Machine-learning estimates, not calculations

At the surrogate r2SCAN+rVV10 level, the cubic BaF2(111)/tetragonal BaO2(001) interface shows a work of separation of 0.57 J/m².
At the surrogate r2SCAN+rVV10 level, P4/mmm TaRu(110) on I4/mmm La2O2Te(101) (remark: this method failed a lab check: work of separation) shows a work of separation of 1.56 J/m².
At the surrogate r2SCAN+rVV10 level, the monoclinic Pt6Si5(001)/orthorhombic Cu2GeTe3(101) interface shows a work of separation of 1.78 J/m².
According to surrogate r2SCAN+rVV10, the cubic Ba3SnO(100)/monoclinic CoGe(001) interface has a work of separation of 2.14 J/m².
At the surrogate r2SCAN+rVV10 level, P63/mmc Ta2AlC(0001) on C2/m Ga4GeO8(20-1) (remark: this method failed a lab check: work of separation) shows a work of separation of 2.75 J/m².
At the surrogate r2SCAN+rVV10 level, the orthorhombic HfSi(110)/bcc Mo(110) interface shows a work of separation of 4.14 J/m².
According to surrogate r2SCAN+rVV10, P63/mmc Tc(10-10) on P63/mmc Ti(0001) has a work of separation of 5.27 J/m².
At the surrogate r2SCAN+rVV10 level, Pnma Ni2Ge(001) on Fm-3m TiC(100) shows a work of separation of 3.03 J/m².
According to surrogate r2SCAN+rVV10, the Cd(0001)–ZnF2(100) interface (remark: this method has passed no lab check, and failed one on pairs that react) has a work of separation of 0.41 J/m².
According to surrogate r2SCAN+rVV10, Cmmm BiTi8O7(010) on Fddd Ag2SeO4(001) (remark: this method failed a lab check: work of separation) has a work of separation of 2.2 J/m².
According to surrogate r2SCAN+rVV10, the cubic NaF(100)/CaFe2O4-type SrIn2O4(001) interface has a work of separation of 0.84 J/m².
According to surrogate r2SCAN+rVV10, the cubic TaN(100)/hexagonal Zr(10-10) interface has a work of separation of 3.49 J/m².
At the surrogate r2SCAN+rVV10 level, the cubic NiAl(111)/tetragonal HfO2(001) interface (remark: this method failed a lab check: work of separation) shows a work of separation of 1.41 J/m².
According to surrogate r2SCAN+rVV10, the monoclinic Ni3Sn4(001)/rock-salt CdO(100) interface (remark: this method failed a lab check: work of separation) has a work of separation of 1.11 J/m².
At the surrogate r2SCAN+rVV10 level, the cubic LuPd(110)/hexagonal CuS(0001) interface shows a work of separation of 2.74 J/m².
According to surrogate r2SCAN+rVV10, the orthorhombic Cu2GeTe3(010)/orthorhombic NiSi(111) interface has a work of separation of 1.65 J/m².
According to surrogate r2SCAN+rVV10, the fcc Pt(111)/MoSi2-type TaNi2(112) interface has a work of separation of 5.5 J/m².
At the surrogate r2SCAN+rVV10 level, the fcc Cu(110)/orthorhombic HfTe5(021) interface shows a work of separation of 1.33 J/m².
At the surrogate r2SCAN+rVV10 level, the tetragonal Ni3P(110)/cubic SrTl(100) interface shows a work of separation of 2.14 J/m².
At the surrogate r2SCAN+rVV10 level, Fm-3m Co(111) on P21/m V2O5(001) (remark: this method failed a lab check: work of separation) shows a work of separation of 1.73 J/m².
At the surrogate r2SCAN+rVV10 level, P-421m BaS3(001) on Fm-3m GeTe(100) shows a work of separation of 0.27 J/m².
At the surrogate r2SCAN+rVV10 level, Pcca BiGaO3(100) on P2/c ScTaO4(010) shows a work of separation of 1.51 J/m².
At the surrogate r2SCAN+rVV10 level, the fcc Pb(111)/hexagonal Ti5Si3(0001) interface shows a work of separation of 2.01 J/m².
According to surrogate r2SCAN+rVV10, Fm-3m Na2O(110) on Pnma CaTiO3(001) has a work of separation of 1.61 J/m².
According to surrogate r2SCAN+rVV10, the bcc Ta(110)/perovskite YScO3(100) interface (remark: this method failed a lab check: work of separation) has a work of separation of 2.19 J/m².
At the surrogate r2SCAN+rVV10 level, the Rh(111)–N-ended Ta2N(11−21) interface (remark: this method has passed no lab check, and failed one on pairs that react) shows a work of separation of 3.52 J/m².
According to surrogate r2SCAN+rVV10, Im-3m Fe(110) on Pm-3m Sr3SnO(110) has a work of separation of 1.42 J/m².
At the surrogate r2SCAN+rVV10 level, Pnma LaGaO3(001) on Pnma SrSnO3(001) shows a work of separation of 3.04 J/m².
According to surrogate r2SCAN+rVV10, Fm-3m YP(100) on Pnma SrCaGe(001) (remark: this method failed a lab check: work of separation) has a work of separation of 0.86 J/m².
At the surrogate r2SCAN+rVV10 level, the tetragonal CoPt(001)/anti-ThCr2Si2-type La2BiO2(101) interface shows a work of separation of 2.09 J/m².
According to surrogate r2SCAN+rVV10, the orthorhombic NiGe(101)/orthorhombic SrCaGe(001) interface (remark: this method failed a lab check: work of separation) has a work of separation of 1.76 J/m².
At the surrogate r2SCAN+rVV10 level, the cubic LaTe(100)/orthorhombic K2PtS2(001) interface (remark: this method failed a lab check: work of separation) shows a work of separation of 0.26 J/m².